Compound & Symmetry & Functional & Remark & Highest optical phonon frequency at Γ [cm-1] \\
\hline
W2OCl8 & P1 & ML-r2SCAN+U+rVV10 & without LO-TO splitting & 703 \\
AgMn(PO4)2 & C2/m & ML-r2SCAN+U & without LO-TO splitting & 1141 \\
CaCN2 & I-42d & ML-r2SCANh & without LO-TO splitting & 2198 \\
Be$_2$SnO$_4$ & R$\bar{3}$ & ML-DFT-r2SCAN & without LO-TO splitting & 919 \\
Lu$_2$PaAl$_3$O$_{10}$ & C2/m & ML-DFT-r2SCAN & without LO-TO splitting & 835 \\
SbAsO$_3$ & R3m & ML-DFT-r2SCAN & without LO-TO splitting & 777 \\
V$_2$O$_5$ (vanadium pentoxide) & Cmcm & ML-r2SCAN+U & without LO-TO splitting & 1067 \\
Li$_3$PuNp$_2$TaO$_{10}$ & P$\bar{1}$ & ML-DFT-r2SCAN & without LO-TO splitting & 724 \\
Mg8MnZn3S12 & P-4n2 & ML-DFT-r2SCAN & without LO-TO splitting & 374 \\
YGa$_{16}$N$_{17}$ & Cmc2$_1$ & ML-DFT-r2SCAN & without LO-TO splitting & 729 \\
Sr$_3$(BO$_3$)As & P6$_3$/mmc & ML-DFT-r2SCAN & without LO-TO splitting & 1255 \\
Ba$_2$In & I4/mmm & ML-r2SCAN+rVV10 & without LO-TO splitting & 105 \\